Machine-learning estimates, not calculations

Crystal  Theory  Remark  Work of separation [J/m^2]
Lu(0001) [P6₃/mmc] on a NbGa₃(112) [I4/mmm] substrate  ML-estimated r2SCAN+rVV10  -  3.1
YPt₃(110) [Pm-3m] on a CaO(100) [Fm-3m] substrate  ML-estimated r2SCAN+rVV10  this method failed a lab check: work of separation  1.43
Zr₃AlN(001) [Cmcm] on an YI₃(0001) [R-3] substrate  ML-estimated r2SCAN+rVV10  this method failed a lab check: work of separation  0.44
RbLaO₂(0001) [R-3m] on a BaAgP(0001) [P6₃/mmc] substrate  ML-estimated r2SCAN+rVV10  -  1.08
SiO₂(001) [I-42d] on an In₂Ge₂O₇(010) [C2/m] substrate  ML-estimated r2SCAN+rVV10  -  2.12
TiRu(111) [Pm-3m] on a NbPd₃(001) [I4/mmm] substrate  ML-estimated r2SCAN+rVV10  -  4.7
Ca₃VN₃(010) [Cmcm] on a Rb₂Se(111) [Fm-3m] substrate  ML-estimated r2SCAN+rVV10  -  0.42
YZn(110) [Pm-3m] on a ZnSe(110) [F-43m] substrate  ML-estimated r2SCAN+rVV10  this method failed a lab check: work of separation  1.62
TiGe₂(111) [Fddd] on an InGaAs₂(100) [P-4m2] [zincblende (110)] substrate  ML-estimated r2SCAN+rVV10  this method failed a lab check: work of separation  0.96
RbHoO₂(10-14) [R-3m] on a ZrO₂(110) [Fm-3m] substrate  ML-estimated r2SCAN+rVV10  -  1.65
Ni₂B(101) [I4/mcm] on a GaP(110) [F-43m] substrate  ML-estimated r2SCAN+rVV10  this method failed a lab check: work of separation  2.31
Bi(0001)/scheelite-type BaWO₄(001)  ML-estimated r2SCAN+rVV10  this method failed a lab check: a work of adhesion's change between two substrates  0.27